Read every value below as a machine-learned estimate of what the stated method would give, not as a calculation or measurement. Some random noise has been added.

Note that the ML-predicted r2SCAN interfacial work of separation for the Re(0001)/MoO2(010) (tugarinovite structure) stack with O at an areal density of 7.4 nm^-2 between the layers (remark: not checked against measurements) is about 0.8 J/m².
In ML-predicted r2SCAN+rVV10, the work of separation after relaxation associated with anti-rutile-type Ti2N(111) covered first with 1.21 ML of C and then with Mg(0001) (remark: this method has passed no lab check, and failed one on pairs that react) is 2.14 J/m2.
Going by ML-predicted r2SCAN+rVV10, the relaxed work of separation (impurity left on the energetically preferred surface) for an overlayer of CuAu(101) on calcium hexaboride-type YB6(111) with Zr at 0.39 monolayer coverage at the buried interface (remark: this method has passed no lab check, and failed one on pairs that react) should be about 3.01 J/m².
[ML-predicted r2SCAN+rVV10] The work of adhesion (energy per area to part the interface into relaxed surfaces, leaving the impurity where the energy is lower) for a layer of Ba(110) on a substrate of Ta2Si(112) (CuAl2 structure) with an amount of Ti equivalent to 1.81 ML sandwiched between them (remark: this method has passed no lab check, and failed one on pairs that react) is 1.7 J/m2.
The ML-predicted r2SCAN+rVV10 relaxed separation work (lower of the values for leaving the impurity on the film or on the substrate) for the Pd(111)/Ta2C(01-12) (anti-CdI2 structure) interface with 1.3e15 N atoms per square centimetre (remark: this method has passed no lab check, and failed one on pairs that react) is 1.5 J/m2.
ML-predicted r2SCAN predicts the relaxed interfacial work of separation for the Bi(0001)/NiGe(011) (MnP structure) junction incorporating P at a coverage of 1.50 ML (remark: not checked against measurements) to be 0.3 J/m².
The ML-predicted r2SCAN+rVV10 value of the work of separation (relaxed separated slabs minus the joined interface, per unit area, with the impurity on its preferred side) for In(101) in contact with rock salt-type LiF(110) across an interface containing 6.0e14 atoms/cm² of H (remark: this method failed a lab check: a work of adhesion's change between two substrates) is 0.4 J/m².
At the ML-predicted r2SCAN level, the impurity-modified work of separation for a film of In(101) on WSi2(001) (molybdenum disilicide structure) with S at an areal density of 8.5 nm^-2 at the interface (remark: not checked against measurements) is 0.7 J/m2.
Next is the Mo(110)/LaAlO3(10-14) (rhombohedral perovskite structure) boundary decorated with an amount of Zr equivalent to 0.42 ML (remark: not checked against measurements), where ML-predicted r2SCAN puts the film-substrate work of separation (including relaxation, with the impurity remaining on the surface where it is more stable) at 1.5 J/m².
For the relaxed separation work (lower of the values for leaving the impurity on the film or on the substrate) for Tl(0001) on CrB-type NbB(111) with Mn at an areal density of 7.3 nm^-2 trapped beneath the film (remark: this method has passed no lab check, and failed one on pairs that react), the ML-predicted r2SCAN+rVV10 value is 1.8 J/m2.
If you need the relaxed work of separation (cost per unit area of detaching the film, with the impurity on the more favourable face) for the Y(0001)/MgO(001) (rock salt structure) interface after the addition of 11.9 O atoms per square nanometre (remark: this method failed a lab check: a work of adhesion's change between two substrates), ML-predicted r2SCAN+rVV10 gives 0.9 J/m2.
The short answer is that the ML-predicted r2SCAN+rVV10 relaxed separation work for the Nb(110)/Ta2C(0001) (anti-CdI2 structure) junction incorporating an amount of H equivalent to 0.86 ML (remark: this method has passed no lab check, and failed one on pairs that react) is 4.3 J/m².
For a system consisting of Pd2Si(11-21) (Fe2P structure) coated with Cr(110), with 6.6e14 S atoms per square centimetre at the boundary (remark: this method has passed no lab check, and failed one on pairs that react), the ML-predicted r2SCAN+rVV10 work of adhesion (energy per area to part the interface into relaxed surfaces, leaving the impurity where the energy is lower) is about 1.0 J/m2.
The relaxed work of separation that ML-predicted r2SCAN+rVV10 assigns to NiAl(110) deposited over 5.1 H atoms per square nanometre on CoSi2(111) (fluorite structure) (remark: this method has passed no lab check, and failed one on pairs that react) is 2.3 J/m².
Method: ML-predicted r2SCAN; property: relaxed film-substrate work of separation; structure: Sr-ended cubic perovskite-type SrMoO3(001) coated with In(101), with 2.5 atoms/nm² of B at the boundary (remark: not checked against measurements); value: 0.7 J/m².
Using ML-predicted r2SCAN, we find that the work of separation (relaxed separated slabs minus the joined interface, per unit area, with the impurity on its preferred side) for a film of Tl(0001) on MgF2(101) (rutile structure) with Cl at an areal density of 13.8 nm^-2 at the interface (remark: not checked against measurements) is 0.39 J/m².
